Please note that all values here are machine-learned estimates of the indicated method's results, not actual calculations or measurements. Some random noise has been added.

In this work, the attachment energy (one extra neutral interstitial joining a neutral cluster, positive if bound) for an interstitial Mn atom attached to the dopant-decorated vacancy As4V in silicon at the estimated HSE06 level is 1.9 eV.
Property: relaxed work of adhesion; system: the Rh(001)/LaScO3(100) (orthorhombic perovskite structure) interface with 7.7 O atoms per square nanometre (remark: not checked against measurements); estimated r2SCAN value: about 1.3 J/m².
The predicted relaxed adhesion energy (work per area to split the interface, minimized over which surface keeps the impurity) for Fe(110) on Pd-ended PdCoO2(0001) (delafossite structure) with B at a dose of 5.8e14 cm^-2 trapped beneath the film (remark: this method has passed no lab check, and failed one on pairs that react), using estimated r2SCAN+rVV10, is 5.7 J/m².
The estimated r2SCAN prediction for the minimum segregation energy (interface minus semiconductor interior, at the most favourable site) of the Er/Si(001) heterointerface hosting the Nb interstitial (remark: an idealized interface) is -1.8 eV.
We consider an interface between amorphous Ti0.8B0.2O1.63N0.18 and SiGe(001) containing Te substituting for Si (remark: an idealized interface; a learned potential made the glass), for which the estimated r2SCAN segregation energy is about -1.0 eV.
The binding energy (cost of moving the two defects far apart, all species neutral) obtained with estimated HSE06 for the Ta adatom immediately neighbouring Zn at a site normally held by Mo in monolayer MoSe2 is 3.0 eV.
Next is a vacancy decorated with four Ge on adjacent substitutional sites in silicon after capturing an interstitial B atom, where estimated HSE06 puts the capture energy (drop in energy on adding one neutral interstitial to the neutral cluster) at 6.58 eV.
